Surrogate-model predictions for materials that may not exist

ML-r2SCAN+rVV10 run on non-crystalline In₂O₃-Nb₂O₅ (molar ratio 64:36) (remark: a learned potential made the glass) finished: volumetric mass density = 6.1 g/cc
ML-r2SCAN run on Si₅Rh₃ (Im3̄m, No. 229) finished: ΔHf = -0.4 eV per atom
ML-r2SCAN run on AcIr6Si4 (P-6m2) finished: ΔHf = -0.9 eV per atom
ML-r2SCAN run on Ca3Ta4O12Cl2 (R-3m), (0001) surface finished: γ_surf = 0.3 J/m²
ML-r2SCAN run on Al45Ga9Pd8 (C2/m), Al and Ga on each other's sites, charge: 0 finished: energy required to interchange two atoms on nearby lattice sites = -0.1 eV
ML-r2SCAN run on Ba₃PdIn₂ (C2/c, No. 15), (1 1 1) facet finished: work function φ = 2.2 eV
ML-r2SCAN with HSE06 band edges run on Ag₂MgSiSe₃S (Cm, No. 8), Ni(Mg) defect (remark: further charges may be stable) finished: transition level ε(0/-) measured from the VBM = 1.2 eV
ML-DD-RSH-CAM run on YGe₃N₅ (P2₁3, No. 198), Sb(Ge) defect (remark: further charges may be stable) finished: transition level ε(+/0) measured from the VBM = 3.5 eV
ML-r2SCAN with HSE06 band edges run on sodium orthogermanate (P1̄, No. 2), F(O) defect (remark: further charges may be stable) finished: transition level ε(0/-) measured from the VBM = 3.7 eV
ML-r2SCAN run on Sc₄MgC₂Sb (P6̄m2, No. 187) finished: elastic shear modulus = 47 GPa
ML-r2SCAN+rVV10 run on non-crystalline Si₀.₇₆B₀.₂₄O₁.₂₈N₀.₄ (remark: a learned potential made the glass) finished: Young modulus = 84 GPa
ML-r2SCAN with hybrid band edges run on a-TaO₁.₈₂As₀.₄₅–Ga₂AsP interface (remark: a learned potential made the glass; this method failed a lab check) finished: electron tunneling barrier = 0.6 eV
ML-HSE06 with spin–orbit coupling run on junction between In₀.₆₈₇₅Al₀.₀₆₂₅Ga₀.₂₅As and In₀.₈₇₅Ga₀.₁₂₅P, coherently strained to (001)-oriented In₀.₃₇₅Ga₀.₆₂₅As (remark: this method failed a lab check) finished: Ev(In₀.₆₈₇₅Al₀.₀₆₂₅Ga₀.₂₅As) - Ev(In₀.₈₇₅Ga₀.₁₂₅P) = 0.5 eV
ML-r2SCAN run on Ir (Fm-3m), dilute Ti solute finished: ΔH_sol (elemental solute reference) = -2.9 eV
ML-r2SCAN run on Ag₃SnSi₃O₉F (C2/m, No. 12) finished: effective mass (holes) = 8 mₑ
ML-r2SCAN run on YCu₂Ga₂ (P2₁/c, No. 14) finished: plasma frequency ωp = 4.2 eV